ML estimates for possibly hypothetical materials (not first-principles results)

| crystal | space group | functional | remark | estimated bandgap energy [eV] |
|---|---|---|---|---|
| Nd2SbO2 | Cmcm | ML-r²SCAN | 4f levels left out | 0.00 |